Approximate values from a learned model for known or invented materials.

Task: estimate the ML-r2SCAN with HSE06 band edges result for B-site Sn (Sn_B) in monoclinic Ca4LaO10B3 (space group Cm) (at the chemical potential limit most favorable to the defect) (remark: further charges may be stable).
Answer: formation energy (charge +1, Fermi level at VBM) -1.1 eV

Task: estimate the ML-r2SCAN+rVV10 with HSE06 band edges result for S-site Cl (Cl_S) in trigonal CdS (space group P3221) (at the chemical potential limit most favorable to the defect) (remark: further charges may be stable).
Answer: formation energy (charge +1, Fermi level at VBM) -1.3 eV

Task: estimate the ML-r2SCAN with HSE06 band edges result for Ba-site La (La_Ba) in triclinic Hf2In2BaO7F2 (space group P-1) (at the chemical potential limit most favorable to the defect) (remark: further charges may be stable).
Answer: formation energy (charge +1, Fermi level at VBM) -3.0 eV

Task: estimate the ML-r2SCAN with HSE06 band edges result for O-site As (As_O) in trigonal Li4P2O6 (space group P-3m1) (at the chemical potential limit most favorable to the defect) (remark: further charges may be stable).
Answer: formation energy (charge +1, Fermi level at VBM) 1.0 eV

Q: What does ML-r2SCAN+rVV10 with HSE06 band edges give for interstitial H in HfS2 (space group P63/mmc) (in the growth that favours it most) (remark: further charges may be stable)?
A: The formation energy (charge +1, Fermi level at VBM) is -0.1 eV.

Task: estimate the ML-r2SCAN with HSE06 band edges result for P-site S (S_P) in orthorhombic Zn7P10 (space group Fdd2) (at the chemical potential limit most favorable to the defect) (remark: further charges may be stable).
Answer: formation energy (charge +1, Fermi level at VBM) -0.6 eV

Q: What does ML-r2SCAN with HSE06 band edges give for a H interstitial (H_i) in monoclinic GaSe (space group C2) (at the chemical potential limit most favorable to the defect) (remark: further charges may be stable)?
A: The formation energy (charge +1, Fermi level at VBM) is 0.8 eV.

Task: estimate the ML-r2SCAN with HSE06 band edges result for Ga on Mg's site in Ag2MgBr4 (space group Cmmm) (in the growth that favours it most) (remark: further charges may be stable).
Answer: formation energy (charge +1, Fermi level at VBM) -0.7 eV

Task: estimate the ML-r2SCAN with HSE06 band edges result for interstitial O in Ga4O5 (space group C2/m) (in the growth that favours it most) (remark: further charges may be stable).
Answer: formation energy (charge +1, Fermi level at VBM) 1.7 eV

Q: What does ML-r2SCAN with HSE06 band edges give for B-site Si (Si_B) in orthorhombic VBa3BS7 (space group Pnma) (at the chemical potential limit most favorable to the defect) (remark: further charges may be stable)?
A: The formation energy (charge +1, Fermi level at VBM) is -0.4 eV.

Q: What does ML-r2SCAN+rVV10 with HSE06 band edges give for interstitial K in KYS2 (space group R-3m) (in the growth that favours it most) (remark: further charges may be stable)?
A: The formation energy (charge +1, Fermi level at VBM) is -0.7 eV.

Q: What does ML-r2SCAN+rVV10 with HSE06 band edges give for Ni on Mg's site in MgCa3Se4 (space group P-43m) (in the growth that favours it most) (remark: further charges may be stable)?
A: The formation energy (charge +1, Fermi level at VBM) is 0.2 eV.